According to ML-r2SCAN, amorphous Fe69Co19B12 (remark: a learned potential made the glass) has a mass density (ρ) of 7.7 g/cm³.

According to ML-r2SCAN, Zn4Be12PoSe15 (R3m) has an electronic part of the relative permittivity (εel) of 6.1.

At the ML-r²SCAN+rVV10 level, NaCdInBr6 (P312, trigonal) shows an effective mass of a hole (m*h) of 3.1 m_0.

At the ML-RPBE level, the (010) CaCu4Ga surface (Cmmm, orthorhombic) shows a RPBE ΔE_ads(*O) of -1.0 eV.

At the ML-r2SCAN level, CrNi12Si3 (P4/mmm, tetragonal) shows a shear elastic modulus of 111 GPa.

According to an ML model of a dielectric-dependent hybrid+SOC, the CaxPb1−xGeO3 (x = 0.5)/SrSnO3 interface on a (001) SrHfO3 substrate (remark: this method failed a lab check) has an Ev(Ca0.5Pb0.5GeO3) - Ev(SrSnO3) of 1.5 eV.

According to ML-r²SCAN+rVV10, amorphous Si91Al9 oxynitride with 40% N (remark: a learned potential made the glass) has a mass density (ρ) of 2.7 g/cm³.

According to ML-r2SCAN, Rb2KHgF5 (P4/mmm, tetragonal) has a CBM effective mass of 0.7 m_0.

At the ML-r2SCAN level, Ge in dilute solid solution in face-centered tetragonal In shows a dissolution energy from the elemental solute of 0.7 eV.

At the ML-HSE06+SOC level, the Mg0.375Cd0.125Zn0.5O/GaSb interface on a (10−10) In0.125Al0.875N substrate (remark: this method failed a lab check) shows an Ec(GaSb) - Ec(Mg0.375Cd0.125Zn0.5O) of 0.0 eV.

According to ML-r²SCAN+rVV10, a neutral Sb-site vacancy (V_Sb) in Ce9Y6Sb5S30 (R3m, rhombohedral) (Sb-rich) has a defect formation energy of 0.0 eV.

According to ML-HSE06, BaCaS24N8 (Im-3, cubic) has an estimated bandgap energy of 3.1 eV.

At the ML model of a dielectric-dependent hybrid+SOC level, the β-Al1.25In0.25Ga0.5O3/β-(AlxGa1−x)2O3 (x = 0.75) interface on a (010) β-Al0.75Ga1.25O3 substrate (remark: this method failed a lab check) shows an Ec(β-Al1.5Ga0.5O3) - Ec(β-Al1.25In0.25Ga0.5O3) of 0.8 eV.

According to ML-r2SCAN, Sc8SrMg2 (Immm, orthorhombic) has a ΔHf of 0.1 eV atom⁻¹.

At the ML-r2SCAN level, Sc3Cu4P2 (P-62m) shows a plasma frequency of 2.9 eV.

At the ML-HSE06+SOC level, Al0.125Ga0.875As/Si0.28125Ge0.59375Sn0.125 on Ge(001) (remark: this method failed a lab check) shows an Ev(Al0.125Ga0.875As) - Ev(Si0.28125Ge0.59375Sn0.125) of -0.6 eV.

According to ML-HSE06, SrZnF4 (I41/a) has an electronic part of the relative permittivity (εel) of 2.1.

At the ML-HSE06 level, U3BiTe4 (Cmmm, orthorhombic) shows an estimated bandgap energy of 0.0 eV.

According to an ML model of the study of adsorption in HSE06+D4 (starting from r²SCAN's structures), the (10-10) WC surface (P63/mmc, hexagonal) has a S adsorption energy (HSE06+D4) of -3.0 eV.

According to ML-r²SCAN+U, PbInF4 (P-1, triclinic) has an estimated bandgap energy of 3.0 eV.

According to ML-r2SCAN, Ca4ZnIn2 (R-3m, rhombohedral) has a K0 of 31 GPa.

At the ML-r²SCAN+rVV10 level, a-Hf0.6Zr0.25Si0.15O2 (remark: a learned potential made the glass) shows a formation energy per atom of -3.6 eV atom⁻¹.

At the ML-r²SCANh level, YAg2BiS4 (P2/m, monoclinic) shows an estimated bandgap energy of 1.5 eV.

According to ML-r²SCAN+rVV10 with HSE06 band edges, Fm-3m BaF2(111) on C2/c Ta2O5(100) has an Ev(BaF2) - Ev(Ta2O5) of -2.0 eV.

At the ML-r2SCAN level, a neutral Ca vacancy in Ca3Ta4Ni3PtAu4 (Immm) (Ca-rich) shows a defect formation energy of 3.0 eV.

At the ML-HSE06 level, C16H20Cl2NiO10 (P-1) shows an estimated bandgap energy of 3.9 eV.

According to ML-r²SCAN with HSE06 band edges, antisite Cr on the Ta sublattice (Cr_Ta) in La7Ta3Cr3In3N19 (P-1, triclinic) (in the growth that favours it most) (remark: further charges may be stable) has an energy of defect formation with the Fermi level at the gap centre of 0.6 eV.

At the ML-HSE06 level, Mg on In's site in Y3ScIn2TeO12 (Ibca) (remark: further charges may be stable) shows a transition level ε(0/-) measured from the VBM of 0.7 eV.

According to ML-r2SCAN, the (101) Y4Ru3Zn surface (P4/mmm, tetragonal) has a surface energy of 1.6 J/m².

According to ML-r²SCAN+rVV10 with HSE06 band edges, TaN(10-11) [P-62m]/CsCl(110) (remark: this method failed a lab check) has a Schottky barrier height for electrons of 2.0 eV.

At the ML-r2SCAN level, In in dilute solid solution in Pd shows a dissolution energy from the elemental solute of -2.0 eV.

At the ML-r²SCAN on a learned potential's paths level, V_La migration in La2Si2O7 (P21/c, monoclinic) (ion charge: 3, path: the easiest) shows a migration barrier of 2.2 eV.